Estimates from a network trained on simulations for known or invented materials (not simulated directly)

Within ML-r²SCAN, an Ir3Ni electrode on amorphous Al2O3 (remark: a learned potential made the glass; this method failed a lab check) is found to have a WF_eff of 4.89 eV.
A sulfur substitutional on chlorine (SCl) in BiAlCl6 (P21) was studied in ML-DD-RSH-CAM (remark: further charges may be stable), where its (0/-) level relative to the valence band maximum equals 2.81 eV.
A tellurium vacancy (VTe) in AgGa3Nb3Te8O4 (Cc) was studied in ML-HSE06 (remark: further charges may be stable), where its (+/0) level relative to the valence band maximum equals 0.45 eV.
Within ML-r2SCAN+rVV10, the (10-11) surface of HgGa2S2 (P63/mmc) (from the bulk band edges) is found to have an ionization potential (IP) of 5.47 eV.
Ca2Zn2CN4 (R-3m) was studied in ML-HSE06, where its electronic dielectric constant equals 4.45.
Mo2PoO8 (R-3) was studied in ML-r²SCAN, where its ΔE_f equals -1.75 eV atom⁻¹.
The (010) surface of Be3TeSe2 (Cmc21) was studied in ML-r2SCAN+rVV10, where its ionization potential (IP) equals 6.01 eV.
Within ML-HSE06+SOC, Al0.8125Ga0.1875P/Cd0.125Mg0.875S0.4375Se0.5625 on InP(001) (remark: this method failed a lab check) is found to have a VBO (first layer relative to the second layer) of 1.32 eV.
Interstitial H in CuGe12Si16P3 (P1) was studied in an ML model of the study of a defect (r2SCAN, against HSE06's band edges) (remark: further charges may be stable), where its defect formation energy E_f (E_F at midgap, most favorable chemical potentials) equals 1.24 eV.
PdRhLaSi2 (P4/nmm) was studied in ML-r2SCAN+rVV10, where its incompressibility equals 145 GPa.
Within ML-r2SCAN+rVV10, cubic Ag(111)/orthorhombic BiVO4(010) (remark: this method failed a lab check) is found to have a work of separation W_sep of 0.64 J/m2.
Bi4O5F2 (P21) was studied in ML-r²SCAN, where its ΔE_f equals -1.60 eV atom⁻¹.